Rough figures, taken from calculations and perturbed at random.

Property: E(d = 3.79 Å) − E(nearest pair) for q = 0 (lowest found); system: a substitutional N impurity at the O site neighboring a substitutional Al impurity at the Zn site (N_O–Al_Zn) in zinc monoxide (ZnO); approximate DFT-r2SCAN value: 0.02 eV.
In approximate DFT-r2SCAN, the segregation energy at the most favorable site associated with Na in W at 850 K is about -1.31 eV.
As for a substitutional P impurity at the Se site neighboring a substitutional Cl impurity at the Se site (P_Se–Cl_Se) in 2H-tungsten(IV) selenide, the E(d = 4.93 Å) − E(nearest pair) for q = 0 (lowest found) with approximate DFT-r2SCAN comes out at about 0.41 eV.
The approximate DFT-HSE06 data give the association energy for neutral pair from neutral constituents (energy released on pairing) for a substitutional Fe impurity at the Ga site neighboring a substitutional C impurity at the O site (Fe_Ga–C_O) in monoclinic gallium sesquioxide as -0.29 eV.
With exchange and correlation described by approximate r2SCAN+rVV10 with HSE06 band edges, the p-type barrier height for I4/mcm Fe2B(001) on R-3m CdCN2(01-12) (remark: this method failed a lab check: a barrier's change between two metals on one substrate) is about 1.92 eV.
The approximate DFT-r2SCAN number for the ε(1-/0) − E_v of S at a substitutional site neighboring Be at a substitutional site (S_C–Be_C) in diamond (carbon) is 4.35 eV.
At the approximate DFT-r2SCAN level, the grain boundary segregation free energy for Tl-doped Ti at 600 K is -0.38 eV.
For the energy of segregation per defect for a Σ = 17 (223) CSL boundary in copper whose large-volume site is occupied by a substitutional sulfur impurity, the approximate LDA (VASP, on a learned potential's structure) value is -0.22 eV.
As for interstitial Si (Si_i) diffusion in zinc telluride (ZnTe) (neutral), the 3D migration barrier with approximate DFT-r2SCAN comes out at 0.82 eV.
Using approximate DFT-r2SCAN, we find that the ε(0/3+) − E_v for a substitutional Zr impurity at the La site neighboring a substitutional N impurity at the O site (Zr_La–N_O) in hexagonal lanthanum sesquioxide is about 1.3 eV.
For Y-vacancy-assisted migration of Y-site Hf in yttrium sesquioxide (Y2O3) (Ia-3, bixbyite, -2 charge state), we find the approximate DFT-r2SCAN 3D migration barrier to be about 3.8 eV.
If approximate DFT-r2SCAN is used for interstitial Pt (Pt_i) diffusion in titanium(IV) oxide (TiO2) (P42/mnm, rutile, +2 charge state), the resulting three-dimensional diffusion barrier (upper limit) is 1.59 eV.
This section concerns the InSb–In0.9375Al0.0625As0.1875Sb0.8125 heterointerface, (001) orientation, at the in-plane lattice constant of InSb (remark: a layer has next to no gap), whose valence band discontinuity ΔE_v (positive if higher in InSb) in approximate HSE06 + SOC is about 0.06 eV.
The value we adopt for the approximate DFT-HSE06 E(impurity at interface) − E(impurity in bulk Si) of the Si0.5Ge0.5/Si(001) interface containing Cl interstitials (impurity sheet density 1.69×10¹⁴ cm⁻²) (remark: the alloy is an ordered stand-in) is -0.07 eV.
